Neural-network predictions for known or invented materials:

When the interface between RhO2 and Cd2SeTe(001) is calculated with ML-r2SCAN with HSE06 band edges (remark: this method failed a lab check), the n-type SBH is 0.56 eV.
We ran an ML model of a dielectric-dependent hybrid + SOC on the interface of β-Ga2O3 with β-Ga1.5In0.5O3, coherently strained to (001)-oriented β-Ga2O3 (remark: this method failed a lab check) and found that its barrier height for holes going from β-Ga2O3 to β-In0.5Ga1.5O3 is -0.12 eV.
When amorphous (SiO2)0.492(HfO2)0.461(Lu2O3)0.047 is calculated with ML-r²SCAN (remark: a learned potential made the glass), the static dielectric constant ε0 is 9.5.
When the (100) surface of Ti2RuO6 (space group Pmma) is calculated with ML-r²SCAN, the specific surface energy is 0.95 J m⁻².
When monolayer MoS2 on Fe(100) is calculated with ML-r2SCAN+rVV10, the Wad (unrelaxed) is 1.57 J m⁻².
We ran ML-HSE on F incorporated on the Se sublattice (F_Se) in strontium selenide (SrSe) (space group Fm-3m, cubic) (remark: further charges may be stable) and found that its E(0/+1) - E_VBM is 2.97 eV.
We ran ML-r²SCAN on the (111) facet of NaCu3S2 (space group C2/m, monoclinic) and found that its specific surface energy is 0.39 J m⁻².
When La(001) on GaN(10−10) (wurtzite structure) is calculated with ML-r2SCAN+rVV10 (remark: this method failed a lab check), the work of separation W_sep is 2.57 J m⁻².
We ran ML-r²SCAN on BaCu2SiSeS3 (space group P1, triclinic) (T = 300 K) and found that its isotopically pure lattice thermal conductivity is 0.87 W/mK.
When Ta2Co on AlGaN2(10-10) is calculated with ML-r2SCAN with HSE06 band edges (remark: this method failed a lab check), the n-type SBH is 1.49 eV.
We ran ML-r2SCANh on Be2SnSe2S2 (space group I-4, tetragonal) and found that its ε_inf is 6.09.
We ran ML-r²SCAN on Zr2CuAu2 (space group I4/mmm, tetragonal) and found that its bulk modulus K is 146 GPa.
When the interface of In0.0625Al0.6875Ga0.25As with Ge0.6875Si0.3125, coherently strained to (001)-oriented GaAs is calculated with ML-HSE06 + SOC (remark: this method failed a lab check), the barrier height for holes going from In0.0625Al0.6875Ga0.25As to Si0.3125Ge0.6875 is -0.72 eV.
We ran ML-r²SCAN on the Ni_Zr + Zr_Ni antisite pair in Zr2Ni12As7 (space group P-6, hexagonal) (charge: 0) and found that its formation energy of a pair of neighbouring anti-site defects is 1.95 eV.
When Ba0.5Sr0.5Hf0.25Sn0.75O3/SrSnO3 on LaScO3(001) is calculated with an ML model of a dielectric-dependent hybrid + SOC (remark: this method failed a lab check), the barrier height for electrons going from Ba0.5Sr0.5Hf0.25Sn0.75O3 to SrSnO3 is -0.82 eV.
When GeB2S (space group I-42d, tetragonal) is calculated with ML-DD-r2SCANH with spin-orbit coupling, the predicted electronic band gap is 1.79 eV.